SrAgP<sub>0.99</sub>Ge<sub>0.01</sub>; ML-estimated band gap energy; 1.34 electron volts
MgTi1.84Fe0.16P2O10; ML-estimated band gap energy; 2.64 electron volts
BaZrP<sub>2</sub>O<sub>8</sub>; ML-estimated band gap energy; 7.35 electron volts
Ga<sub>1.96</sub>Cu<sub>0.04</sub>O<sub>3</sub>; ML-estimated band gap energy; 4.17 electron volts
Yb0.05Lu0.95NiO3; ML-estimated band gap energy; 0.02 electron volts